Machine-learning estimates, not calculations

HfO2 in Pca21, complex of a Fe_Hf substitution and Mg in place of one Hf atom by ML-predicted HSE06 → energy lowering upon pairing, Fe_Hf(0) + Mg_Hf(0) → Fe_Hf–Mg_Hf(0) 0.8 eV
diamond, interstitial Ni next to interstitial Ni by estimated HSE06 → binding energy of the -2 complex 0.95 eV
bulk hexagonal BN, one N atom in place of a host B atom directly beside S substituting for N by estimated HSE06 → equilibrium binding energy at the valence band's top -0.68 eV
rutile GeO2, substitutional Sn on the Ge site and a single N atom replacing O on neighbouring sites by ML-HSE06 → binding energy of the complex formed via N_O(0) + Sn_Ge(0) → N_O–Sn_Ge(0) -0.12 eV
InGaZnO4 in P2/m, Ca_Ga-O_i pair, an ordered alloy by estimated HSE06 → binding energy (positive if they attract) (Ca_Ga(0) + O_i(+1) → Ca_Ga–O_i(+1)) 0.87 eV
zinc-blende SiGe, Ge_i defect as a nearest neighbour of O occupying one Ge site, an ordered alloy by ML-estimated HSE06 → binding energy evaluated at the valence band's top 1.33 eV
wurtzite AlN, Ge on Al's site next to Mn on Al's site by estimated HSE06 → binding energy (positive if they attract) (Ge_Al(+1) + Mn_Al(+1) → Ge_Al–Mn_Al(+2)) -0.46 eV
molybdenite (MoS2) in P63/mmc, W on the Mo sublattice with the Re-on-Mo substitution as its nearest neighbour by estimated HSE06 → neutral complex dissociation energy -0.17 eV
4H-SiC in P63mc, Li_i interstitial beside S on the Si site by ML-estimated HSE06 → binding energy of the pair in charge state +1 0.98 eV
monoclinic ZrO2, complex of one In atom in place of a host Zr atom and Ba on the Zr sublattice at nearest-neighbour separation by surrogate HSE06 → binding energy (positive if they attract) (Ba_Zr(0) + In_Zr(-1) → Ba_Zr–In_Zr(-1)) 0.82 eV
β-Ga2O3 in C2/m, La on Ga's site next to Zn on Ga's site by ML-HSE06 → defect-pair binding energy for La_Ga(0) + Zn_Ga(0) → La_Ga–Zn_Ga(0) 0.33 eV
wurtzite GaN, vacant N site beside Nb in place of one Ga atom by estimated HSE06 → stabilization energy of the pair in Nb_Ga(+1) + v_N(+1) → Nb_Ga–v_N(+2) 0.04 eV
bixbyite In2O3 in Ia-3, first-neighbour pair formed by Mg on the In sublattice and Re on the In sublattice by ML-estimated HSE06 → binding energy (positive if they attract) (Mg_In(-1) + Re_In(+3) → Mg_In–Re_In(+2)) 1.23 eV
θ-Al2O3, complex of a germanium atom occupying an aluminum site and tin on the aluminum site by ML-HSE06 → binding energy with pair and constituents neutral 1.32 eV
HfZrO4 in Pc, Be_i-F_i pair, an ordered alloy by ML-predicted HSE06 → binding energy at E_F = mid-gap 0.72 eV
silicon, Cu interstitial paired with an O_i interstitial by ML-estimated HSE06 → binding energy of the complex formed via Cu_i(0) + O_i(0) → Cu_i–O_i(0) 0.24 eV
wurtzite ZnO in P63mc, Na_Zn substitutional defect and an interstitial F atom on neighbouring sites by ML-predicted HSE06 → binding energy, neutral complex from neutral partners 1.42 eV
Cu2O in Pn-3m, Fe atom at an interstitial site next to a H atom at an interstitial site by ML-HSE06 → binding energy for all-neutral constituents 1.21 eV
germanium, interstitial Co next to interstitial Ni by estimated HSE06 → neutral complex dissociation energy 0.11 eV
zinc-blende InP, complex of N replacing a P atom and a vacancy on the In site by surrogate HSE06 → binding energy (positive if they attract) (N_P(0) + v_In(0) → N_P–v_In(0)) 0.16 eV
β-Si3N4, nearest-neighbour configuration of an interstitial O atom and Al at a site normally held by Si by ML-HSE06 → binding energy (Fermi level at the valence band's top) 0.81 eV
2H-WSe2, substitutional Mg on the W site in the first coordination shell of an extra H atom between lattice sites by surrogate HSE06 → binding energy of the -1 complex 1.25 eV
A-type La2O3, one P atom in place of a host La atom adjacent to P occupying one O site by ML-HSE06 → neutral binding energy 2.21 eV
2H-WS2 in P63/mmc, Be_W-Sc_W complex by ML-HSE06 → stabilization energy of the pair in Be_W(0) + Sc_W(-1) → Be_W–Sc_W(-1) 0.88 eV
tetragonal SrTiO3 in I4/mcm, substitutional Mg on the Sr site in the first coordination shell of P on the Ti sublattice by estimated HSE06 → neutral-state association energy 0.01 eV
fluorite CaF2, vacancy of F next to interstitial Mn by ML-predicted HSE06 → binding energy (positive if they attract) (Fermi level at mid-gap) 0.07 eV